Machine-learning estimates, not calculations

Crystal; Symmetry; Case; Theory; Remark; Result
ferroelectric orthorhombic HfO₂; -; complex of an Al atom occupying a Hf lattice site and an interstitial vanadium atom; surrogate HSE06; shallow levels aren't counted; transition level above valence band (-2/-3) 5.65 eV
wurtzite AlN; P63mc; substitutional Ag on the Al sublattice paired with Ge in place of one Al atom; estimated HSE06; shallow levels aren't counted; thermodynamic +1/0 level above the valence band 0.72 eV
bulk hexagonal BN; -; substitutional silicon on the boron sublattice next to a chromium atom at an interstitial site; surrogate HSE06; shallow levels aren't counted; transition level below conduction band (+3/+2) 4.84 eV
wurtzite BeO; -; single Cu atom replacing Be next to a single B atom replacing Be; ML-estimated HSE06; -; E_B (neutral) 5.16 eV